Machine-learning estimates, not calculations

At the ML-predicted HSE06 level, a pair made of interstitial N and interstitial F in polar orthorhombic hafnia (space group Pca2_1, No. 29) (remark: shallow levels aren't counted) shows a (0/-2) transition level above the valence band of 2.81 eV.